compound	space group	case	theory	remark	result
ZrTi₂Mn₂₇In₄Cu₂	#123	-	ML-r2SCAN	-	plasma frequency ωp 2.4 eV
GaAs₁₋ₓPₓ (x = 0.125)/InₓAl₁₋ₓP (x = 0.3125) heterostructure, pseudomorphic on Al₀.₉₃₇₅Ga₀.₀₆₂₅P(110)	-	-	ML-HSE06 with spin–orbit coupling	this method failed a lab check	conduction band offset Ec(In₀.₃₁₂₅Al₀.₆₈₇₅P) − Ec(GaAs₀.₈₇₅P₀.₁₂₅) -0.4 eV
KₓNa₁₋ₓTaO₃ (x = 0.5)/BaZrO₃ heterostructure, pseudomorphic on LaInO₃(001)	-	-	an ML model of a dielectric-dependent hybrid with spin–orbit coupling	this method failed a lab check	valence band offset Ev(K₀.₅Na₀.₅TaO₃) − Ev(BaZrO₃) 0.3 eV
Cu₃Sn(001) on BaI₂(100)	-	-	ML-r2SCAN+rVV10 with HSE06 band edges	this method failed a lab check	Schottky barrier to the conduction band 1.7 eV
Mg4Ag2In3	P-1	-	ML-r2SCAN	-	plasma frequency ωp 6.6 eV
CdSb₂	#98	F interstitial	an ML model of the study of a defect (r2SCAN+rVV10, against HSE06's band edges)	further charges may be stable	defect formation energy at mid-gap under the most favorable growth conditions 0.7 eV
Ge₂ON₂	#36	Al on the Ge site	ML-HSE06	further charges may be stable	acceptor ionization energy (0/-1) 1.0 eV
DyH₂(110) on Sr₃GeO(100)	-	-	ML-r2SCAN+rVV10 with HSE06 band edges	this method failed a lab check; 4f levels left out	Schottky barrier to the conduction band 0.4 eV